Estimates for ideal, clean interfaces

Q: What does estimated r2SCAN+rVV10 give for Sn(100) deposited on Ta-terminated Ta₂AlC(0001) (211 MAX type) (remark: this method has passed no lab check, and failed one on pairs that react)?
A: The interface separation energy is 3.15 J m⁻².

Task: estimate the estimated r2SCAN+rVV10 result for a tetragonal V₃B₂(110)/delafossite PtCoO₂(0001) junction.
Answer: work of separation per unit area 7.07 J m⁻²

Task: estimate the estimated r2SCAN+rVV10 result for Pm-3m Cu3Au(100) on Pnma NiGe(001).
Answer: work of separation per unit area 3.02 J m⁻²

Q: What does estimated r2SCAN+rVV10 give for a cubic Mo₃Si(111)/rhombohedral KNdS₂(0001) junction (remark: this method failed a lab check: work of separation)?
A: The work of separation per unit area is 0.61 J m⁻².

Q: What does estimated r2SCAN+rVV10 give for an orthorhombic SrN₆(113)/orthorhombic InGaN₂(100) [wurtzite (11-20)] junction?
A: The work of separation per unit area is 0.65 J m⁻².

Q: What does estimated r2SCAN+rVV10 give for a β-BiF₃(101)/α-SrBr₂(110) junction?
A: The work of separation per unit area is 0.64 J m⁻².

Task: estimate the estimated r2SCAN+rVV10 result for Pnma YF3(101) on P21 Te2O5(100).
Answer: work of separation per unit area 0.83 J m⁻²

Q: What does estimated r2SCAN+rVV10 give for a hexagonal AlN(101̄0)/orthorhombic perovskite BaPbO₃(110) junction?
A: The work of separation per unit area is 2.13 J m⁻².

Task: estimate the estimated r2SCAN+rVV10 result for a hexagonal Ta₅N₆(0001)/antifluorite Na₂Te(111) junction (remark: this method failed a lab check: work of separation).
Answer: work of separation per unit area 1.75 J m⁻²

Task: estimate the estimated r2SCAN+rVV10 result for a monoclinic ZrSe₃(001)/cubic Ca₃SnO(110) junction.
Answer: work of separation per unit area 1.17 J m⁻²

Q: What does estimated r2SCAN+rVV10 give for P42/mnm TaO2(110) on P63/mmc Tc(0001)?
A: The work of separation per unit area is 2.43 J m⁻².

Q: What does estimated r2SCAN+rVV10 give for Ta(110) deposited on TaN(001) (rock salt structure) (remark: this method has passed no lab check, and failed one on pairs that react)?
A: The interface separation energy is 3.48 J m⁻².

Q: What does estimated r2SCAN+rVV10 give for a β-DyH₂(111)/hexagonal Mg(101̄1) junction?
A: The work of separation per unit area is 1.11 J m⁻².

Q: What does estimated r2SCAN+rVV10 give for Pt(001) deposited on Ga-terminated Ti₂GaC(0001) (211 MAX type) (remark: this method has passed no lab check, and failed one on pairs that react)?
A: The interface separation energy is 4.88 J m⁻².

Q: What does estimated r2SCAN+rVV10 give for a rhombohedral Al₂O₃(112̄3)/cubic Si(110) junction?
A: The work of separation per unit area is 1.21 J m⁻².

Task: estimate the estimated r2SCAN+rVV10 result for a cubic YP(100)/A15 W(110) junction.
Answer: work of separation per unit area 2.7 J m⁻²

Task: estimate the estimated r2SCAN+rVV10 result for Zn(0001) deposited on Y₂SiO₅(001) (X2 oxyorthosilicate type) (remark: this method failed a lab check: a work of adhesion's change between two substrates).
Answer: interface separation energy 0.83 J m⁻²

Q: What does estimated r2SCAN+rVV10 give for a W5Si3-type V₅Si₃(100)/cubic RbCl(100) junction (remark: this method failed a lab check: work of separation)?
A: The work of separation per unit area is 0.75 J m⁻².

Task: estimate the estimated r2SCAN+rVV10 result for a cubic ZrC(100)/rhombohedral CrBr₃(0001) junction (remark: this method failed a lab check: work of separation).
Answer: work of separation per unit area 0.51 J m⁻²

Q: What does estimated r2SCAN+rVV10 give for a full-Heusler Co₂MnGe(100)/hexagonal Ho(101̄0) junction?
A: The work of separation per unit area is 3.82 J m⁻².

Q: What does estimated r2SCAN+rVV10 give for a tetragonal Nb₄N₅(001)/tetragonal YB₄(001) junction?
A: The work of separation per unit area is 3.4 J m⁻².

Q: What does estimated r2SCAN+rVV10 give for Fm-3m Al(100) on Pna21 BiInO3(110) (remark: this method failed a lab check: work of separation)?
A: The work of separation per unit area is 1.06 J m⁻².

Q: What does estimated r2SCAN+rVV10 give for an orthorhombic LaRh(001)/rhombohedral Sb(0001) junction?
A: The work of separation per unit area is 1.66 J m⁻².

Q: What does estimated r2SCAN+rVV10 give for a tetragonal K₂MgH₄(001)/hexagonal BaAgP(101̄0) junction?
A: The work of separation per unit area is 0.51 J m⁻².